Estimated by a model fitted to DFT

Task: estimate the surrogate r²SCAN+rVV10 result for Fd-3m MgCu2(100) on Pm-3m TbMg(100).
Answer: work of separation 2.47 J/m²

Q: What does surrogate r²SCAN+rVV10 give for Ga$_2$AsP(001) [zincblende (100)] on top of WS$_2$(0001)?
A: The work of separation is 0.31 J/m².

Q: What does surrogate r²SCAN+rVV10 give for MoC(10-10) on top of TiO$_2$(110) (P4$_2$/mnm) (remark: this method failed a lab check: work of separation)?
A: The work of separation is 0.89 J/m².

Task: estimate the surrogate r²SCAN+rVV10 result for RbHoO$_2$(10-14) on top of MgCl$_2$(0001).
Answer: work of separation 0.28 J/m²

Task: estimate the surrogate r²SCAN+rVV10 result for ZnTe(110) on top of Ag$_2$O$_3$(010).
Answer: work of separation 2.55 J/m²

Q: What does surrogate r²SCAN+rVV10 give for HoTl(111) on top of ZnTiO$_3$(0001) (remark: this method failed a lab check: work of separation)?
A: The work of separation is 2.69 J/m².

Q: What does surrogate r²SCAN+rVV10 give for Pm-3m LaPd3(111) on P6/mmm FeSn(0001)?
A: The work of separation is 2.51 J/m².

Q: What does surrogate r²SCAN+rVV10 give for RuGa$_2$(111) on top of AlAs(110)?
A: The work of separation is 1.31 J/m².